| Formula | Symmetry | Functional | mh [mₑ] |
|---|---|---|---|
| AgTmTe2 | R-3m | ML-r2SCAN+rVV10 | 0.300 |
| Mn2SiMo14H10S2O12 | R3m | ML-r2SCAN+rVV10 | 5.8 |
| KCa2ICl6 | C2 | ML-r2SCAN+rVV10 | 10.0 |
| ordered Rb0.5K2.5As | P3m1 | ML-r2SCAN+rVV10 | 4.5 |
| GaHf2TaO8 | Imm2 | ML-DFT (r2SCAN) | 2.24 |
| Sc6V2Ga4O17 | P43 | ML-DFT (r2SCAN) | 24.1 |
| Mg13V2Cr4Co3O24 | Cm | ML-r2SCAN+U | 13.6 |
| ordered K0.5Na0.5MnO4 | P3 | ML-DFT (r2SCAN) | 13.1 |
| Ag2CdBr4 | I-4 | ML-r2SCAN+rVV10 | 1.92 |
| beta-silver orthomolybdate | - | ML-r2SCAN+U | 3.12 |
| CsInSiO4 | C2221 | ML-DFT (r2SCAN) | 5.3 |
| GeAsO(PO4) | P-1 | ML-r2SCAN+U | 2.35 |
| Ba4HfAgBSe4S4 | Cmcm | ML-r2SCAN+rVV10 | 0.97 |
| (TaO)(IF5)(TaO3) | P3m1 | ML-r2SCAN+rVV10 | 3.4 |
| CaSn3Te4 | I4132 | ML-r2SCAN+rVV10 | 0.164 |
| AgCrHfS4 | P2/m | ML-DFT (r2SCAN) | 0.63 |
| MnSnI4 | C2/m | ML-r2SCAN+rVV10 | 0.83 |
| CsNaThO3 | Cmcm | ML-DFT (r2SCAN) | 3.6 |
| Fr2AgFe3F12 | P-1 | ML-r2SCAN+U | 16.4 |
| Mg3Be3Ga6Sn3N14 | Pc | ML-DFT (r2SCAN) | 1.53 |
| Ho2TeSe2 | Immm | ML-r2SCAN+rVV10 | 0.48 |
| Na3Be2BiO6 | C2/m | ML-DFT (r2SCAN) | 4.2 |
| Tl3Co(OH)12 | P-1 | ML-DFT (r2SCAN) | 9.3 |
| InSnI4 | P1 | ML-DFT (r2SCAN) | 1.19 |